Machine-learning estimates, not calculations

GaInO<sub>4</sub>Zn in P2/m, Ta at the Zn position paired with Mg at the Ga position, an ordered alloy by surrogate HSE06 hybrid DFT (remark: shallow levels aren't counted) => transition level above valence band (+2/+1) 2.7 eV